Machine-learning estimates:

Li2Zn2SbP [R3m] by ML-r2SCAN meta-GGA => m_h* 0.287 mₑ
a-B23Ta15Ti62 by ML-r2SCAN meta-GGA (remark: a learned potential made the glass) => mass density ρ_m 6.69 g/cm^3
Mn4NdTi4Ba2P2O6 [I4/mmm] by ML-DFT (PBEsol) => ρ(300 K) 74 uOhm cm
intermetallic LaAlSc6 [P-6m2] by ML-r2SCAN meta-GGA => heat of formation -0.07 eV atom⁻¹
non-crystalline As30Se53Si17 by ML-r2SCAN+D3 (remark: a learned potential made the glass) => E_form -0.18 eV atom⁻¹
Ca7Ge3N2(210) surface [I4/mmm] by ML-r2SCAN meta-GGA => work function φ 2.58 eV
interface between Pb (111) and PbWO4 (001) (scheelite type) by ML-r2SCAN+rVV10 with HSE06 band edges => n-type Schottky barrier height 0.97 eV
La2GeCl2 [R-3m] by ML-r2SCAN+rVV10 => m_h* 2.07 mₑ
non-crystalline W0.5Ta0.34Al0.16O2.59 by ML-r2SCAN+rVV10 (remark: a learned potential made the glass) => mass density ρ_m 5.71 g/cm^3
molybdenum aluminum carbide MoAl2C2 [C2], (40-1)-oriented surface by ML-r2SCAN meta-GGA => surface energy σ 1.86 J m⁻²
LiBiSeI2(0001) surface [P3m1] by ML-r2SCAN meta-GGA => ionization potential 6.27 eV
non-crystalline S12Se19Si20Te49 by ML-r2SCAN meta-GGA (remark: a learned potential made the glass) => total dielectric constant (electronic + ionic) 12.8
R-3 Mo3Te4 (10-11)/F-43m AlAs (110) by ML-r2SCAN+rVV10 (remark: this method failed a lab check) => ideal work of separation (W_sep) 0.52 J m⁻²
crystalline NiPtC2 deposited on a-SiO2 by ML-r2SCAN meta-GGA (remark: a learned potential made the glass; this method failed a lab check) => Φ_m,eff 4.54 eV
intermetallic YMgIr2 [Fm-3m] by ML-DFT-LDA => heat of formation -0.48 eV atom⁻¹
non-crystalline Co9S25W66 by ML-r2SCAN meta-GGA (remark: a learned potential made the glass) => E_form 0.12 eV atom⁻¹
erbium cobalt silicide ErCo3Si2 [Imma], Co vacancy migration, path: the easiest by ML-r2SCAN on a learned potential's paths => activation barrier for hopping 2.13 eV
potassium zinc oxide K4ZnO3 [Cc] by ML-r2SCAN meta-GGA => ε_∞ 2.96
Pm-3m TiTc (110)/I4_1/amd ZrSiO4 (100) by ML-r2SCAN+rVV10 with HSE06 band edges (remark: this method failed a lab check) => n-type Schottky barrier height 1.69 eV
TiCo3Ni2 [Pbam] by ML-r2SCAN meta-GGA => ω_p 3.50 eV
Pm-3m NbRh3 (100)/P4_32_12 ZnP2 (001) by ML-r2SCAN+rVV10 with HSE06 band edges (remark: this method failed a lab check) => n-type Schottky barrier height 0.90 eV
indium gallium tin selenide In4Ga3SnSe12 [R3m] by ML-r2SCAN+rVV10 => estimated energy gap 0.00 eV
Gd2MgZr2MnSiO11 [Imma] by ML-r2SCAN+rVV10, without spin-orbit coupling, averaged at 300 K, over all directions => avg. m_h* 9.0 mₑ
sodium beryllium phosphide NaBeP [P6_3/mmc], (0001)-oriented surface by ML-r2SCAN meta-GGA => ionization potential 1.66 eV